Values estimated by a neural network for possibly hypothetical materials (not calculations)

Crystal & Theory & Remark & Energy of formation ΔE_f [eV/atom] \\
\hline
amorphous Cu87Al13 oxide & ML-r2SCAN+rVV10 & a learned potential made the glass & -1.39 \\
a-B0.59Mg0.23Al0.1Si0.08O1.43 & ML-r2SCAN+rVV10 & a learned potential made the glass & -2.73 \\
amorphous B47C50H3 at 2.197 g/cm³ & ML-r2SCAN+rVV10 & a learned potential made the glass & 0.38 \\
a-H0.35Lu0.24B0.22N0.19 (2.616 g/cc) & ML-r2SCAN+rVV10 & a learned potential made the glass & -0.85 \\